{"formula": "La(111)/Si-terminated La₂SiO₅(010)", "xc": "ML-r²SCAN+rVV10", "remark": "this method failed a lab check", "work of separation [J m-2]": 1.27}
{"formula": "AgCdLuTe3", "sg": "Pa-3", "xc": "ML-HSEsol", "ion-clamped dielectric constant": 8.4}
{"formula": "CuInSeS", "sg": "Cc", "case": "Sb on S's site, in the growth that favours it most", "xc": "ML-r²SCAN with HSE06 band edges", "remark": "further charges may be stable", "formation energy (EF = Eg/2) [eV]": 1.16}
{"formula": "amorphous Cu51Si31Al18 oxide", "xc": "ML-r²SCAN+rVV10", "remark": "a learned potential made the glass", "elastic modulus [GPa]": 77}
{"formula": "(NBr4)2Mo7S14·2NH3", "sg": "Pm", "xc": "ML-r²SCAN+rVV10", "ΔEf [eV atom⁻¹]": -0.67}
{"formula": "RbSi3BO8", "sg": "C2", "case": "(001) surface, from the bulk band edges", "xc": "ML-r²SCAN", "E_vac − E_VBM [eV]": 6.99}
{"formula": "BPS₄ (boron thiophosphate)", "sg": "I222, orthorhombic", "case": "sulfur-site vacancy", "xc": "ML-HSE06", "remark": "further charges may be stable", "(+1/0) thermodynamic transition level above the valence band edge [eV]": 0.19}
{"formula": "HfSb₂O₄Se", "sg": "P4/mmm, tetragonal", "xc": "ML-r²SCAN+rVV10", "predicted band-gap energy [eV]": 0.30}